Estimated by a model fitted to DFT

zinc-blende InP (F-43m), O on P's site next to a vacancy of In by ML-estimated HSE06 -> binding energy Eb for O_P^{•} + V_In′′′ → (O_P-V_In)′′ (isolated defects minus complex) 1.96 eV
wurtzite gallium(III) nitride (P63mc), O–Lu defect pair (ON–LuGa) by ML-estimated HSE06 -> binding energy Eb for Lu_Ga^{×} + O_N^{•} → (Lu_Ga-O_N)^{•} (isolated defects minus complex) 0.39 eV
wurtzite zinc(II) oxide, Mn–Ag defect pair (MnZn–AgZn) by surrogate HSE06 -> binding energy Eb for Ag_Zn^{×} + Mn_Zn^{•} → (Ag_Zn-Mn_Zn)^{•} (isolated defects minus complex) 0.43 eV
rhombohedral LAO, Fe–As defect pair (FeAl–AsAl) by ML-predicted HSE06 -> binding energy Eb for As_Al^{••} + Fe_Al^{•} → (As_Al-Fe_Al)^{•••} (isolated defects minus complex) -0.17 eV
4H-SiC (P63mc), Be on Si's site next to Zn on C's site by surrogate HSE06 -> binding energy Eb for Be_Si′ + Zn_C^{•} → (Be_Si-Zn_C)^{×} (isolated defects minus complex) 2.82 eV
3C-gallium(III) phosphide, Hf–Hf defect pair (HfGa–HfGa) by surrogate HSE06 -> binding energy Eb for EF at the CBM (isolated defects minus complex) -0.11 eV
zinc blende gallium(III) arsenide, N–Ca defect pair (NAs–CaGa) by ML-predicted HSE06 -> binding energy Eb for EF at the VBM (isolated defects minus complex) 0.89 eV
α-quartz silicon dioxide (P3221), K–Cr defect pair (K_i–Cr_i) by ML-HSE06 -> binding energy Eb for EF at midgap (isolated defects minus complex) -0.45 eV
rhombohedral lithium tantalate, In_i diffusion, 3+ charge state by ML-predicted HSE06 -> migration barrier 2.45 eV
diamond cubic silicon (Fd-3m), pair made of vanadium at an interstitial site and a substitutional Al impurity by ML-predicted HSE06 (remark: shallow levels aren't counted) -> E(2+/+) - E_VBM 0.02 eV
zinc blende ZnSe, W_i diffusion, neutral charge state by ML-estimated r2SCAN -> migration barrier 1.06 eV
monoclinic hafnia, P–Lu defect pair (PO–LuHf) by ML-estimated HSE06 (remark: shallow levels aren't counted) -> E(4+/2+) - E_VBM 2.17 eV
AlN (P63mc), As migration by the vacancy mechanism, wurtzite, on N's site, paired with a vacancy of N, charge +3 by ML-r2SCAN -> migration barrier 3.21 eV
theta-aluminum oxide, Ga–C defect pair (GaAl–CO) by ML-estimated HSE06 -> binding energy Eb for C_O^{•••} + Ga_Al^{×} → (C_O-Ga_Al)^{•••} (isolated defects minus complex) 0.19 eV
beta-gallium(III) oxide (C2/m), O–S defect pair (O_i–S_O) by estimated HSE06 -> binding energy Eb for S_O^{••••} + O_i^{×} → (S_O-O_i)^{••••} (isolated defects minus complex) 2.26 eV
monoclinic zirconium dioxide (P21/c), Ti–Ta defect pair (TiZr–TaZr) by ML-predicted HSE06 (remark: shallow levels aren't counted) -> donor ionization energy (+/0) 1.7 eV
tungstenite (tungsten disulphide) (P63/mmc), Y–C defect pair (YW–CW) by estimated HSE06 -> binding energy Eb for C_W′ + Y_W′ → (C_W-Y_W)′′ (isolated defects minus complex) 0.83 eV
BN (F-43m), Ge on B's site next to Y on B's site by ML-estimated HSE06 -> binding energy Eb for Ge_B^{•} + Y_B^{•} → (Ge_B-Y_B)^{••} (isolated defects minus complex) -0.38 eV
zinc blende aluminum arsenide, migration of the Ga_Al–V_Al pair, 3- charge state by ML-predicted HSE06 -> migration barrier 1.95 eV
cassiterite (stannic oxide), C–N defect pair (C_i–N_O) by estimated HSE06 -> binding energy Eb for neutral pair from neutral constituents (isolated defects minus complex) 2.35 eV
ordered Hf0.5Zr0.5O2 (Pc), K–Na defect pair (K_i–Na_Hf), modeled as an ordered alloy by ML-estimated HSE06 -> binding energy Eb for Fermi level at the host's own trapped hole's level (isolated defects minus complex) 0.23 eV
ZrN (Fm-3m), Ba migration by the vacancy mechanism, rock-salt, on N's site, paired with a vacancy of N by ML-estimated r2SCAN -> migration barrier 3.5 eV
zinc blende Si0.5Ge0.5, Fe–N defect pair (Fe_i–N_Ge), modeled as an ordered alloy by ML-HSE06 -> binding energy Eb for neutral pair from neutral constituents (isolated defects minus complex) 0.96 eV
2H-tungsten diselenide, H–Ti defect pair (H_i–Ti_W) by estimated HSE06 (remark: shallow levels aren't counted) -> acceptor ionization energy (0/-) 0.25 eV
anatase titania (I41/amd), Cl–La defect pair (Cl_i–La_Ti) by ML-estimated HSE06 -> binding energy Eb for neutral pair from neutral constituents (isolated defects minus complex) 2.13 eV
diamond (carbon), O–N defect pair (OC–NC) by ML-HSE06 -> binding energy Eb for N_C^{•} + O_C^{×} → (N_C-O_C)^{•} (isolated defects minus complex) 2.51 eV
diamond-cubic germanium (Fd-3m), Ni–Ag defect pair (Ni_i–Ag_Ge) by ML-predicted HSE06 -> binding energy Eb for neutral pair from neutral constituents (isolated defects minus complex) 0.79 eV
fluorite-type calcium fluoride, Ge_i diffusion, 4+ charge state by ML-estimated HSE06 -> migration barrier 2.32 eV
copper(I) oxide (Pn-3m), N–vacancy defect pair (N_i–V_Cu) by ML-estimated HSE06 (remark: shallow levels aren't counted) -> E(2+/+) - E_VBM 0.38 eV
sinoite (disilicon dinitride oxide), Sc–C defect pair (ScSi–CSi) by ML-HSE06 -> binding energy Eb for EF at the CBM (isolated defects minus complex) -0.49 eV
bulk 2H-molybdenum disulphide, Al_i diffusion, 3+ charge state by ML-estimated r2SCAN -> migration barrier 1.23 eV